Output of a DFT surrogate (not first-principles results)

## Rh2Sn deposited on ZnO(0001)
ML-r2SCAN results
γ_int: 1.23 J m⁻²

## interface of GaAs0.5625Sb0.4375 with In0.4375Ga0.5625As0.75P0.25 on GaSb(001)
ML-HSE06+SOC results
remark: this method failed a lab check
Ev(GaAs0.5625Sb0.4375) - Ev(In0.4375Ga0.5625As0.75P0.25): 0.29 eV

## Rh4In3Bi (space group Im-3m)
ML-r2SCAN results
bulk modulus B: 162 GPa

## interface between TiN(001) and BeAl2O4(101)
ML-r2SCAN+rVV10 results
remark: this method failed a lab check
separation work: 1.32 J m⁻²

## aluminum, Ga at infinite dilution
ML-r2SCAN results
ΔH_sol (elemental solute reference): 0.30 eV

## Ti-Al-Ni compound Ti2Al3Ni7 (space group P-3m1)
ML-r2SCAN results
bulk modulus B: 181 GPa

## NaSc5O8 (space group R-3m)
ML-r2SCAN results
E_form: -3.57 eV atom⁻¹

## Mg3Zn5Cd2Se5S5 (space group R3m)
ML-HSEsol results
remark: without LO-TO splitting
maximum zone-center phonon frequency (no LO-TO splitting): 398 cm-1

## R-3m KTbS2(10-14) on Fd-3m Si(110), fit 3
ML-r2SCAN+rVV10 with HSE06 band edges results
remark: 4f levels left out
Ev(KTbS2) - Ev(Si): -1.81 eV

## HgGaInS4 (mercury gallium indium sulfide) (space group I-4), (1 0 2) face
ML-r2SCAN results
surface energy σ: 0.46 J m⁻²

## a-Si0.75Sc0.25O1.06N0.54
ML-HSE06 results
remark: a learned potential made the glass
estimated Eg including tail states: 4.26 eV

## NiMo2O7 (space group Pnna)
ML-r2SCAN+U results
bulk modulus B: 71 GPa

## Ta2AlC deposited on SiGe(110)
ML-r2SCAN with HSE06 band edges results
remark: this method failed a lab check
n-SBH: 0.46 eV

## Al3InTe2S3 (space group P6_3/mmc)
ML-r2SCAN results
bulk modulus B: 19.3 GPa

## K4NdDy3Te8 (potassium neodymium dysprosium telluride) (space group R-3m)
ML-G0W0 with spin-orbit coupling results
remark: 4f levels left out
estimated band gap Eg: 2.28 eV

## Ta3W4N9 (tantalum tungsten nitride) (space group P-31m)
ML-r2SCAN results
resistivity ρ at 300 K: 68 μΩ-cm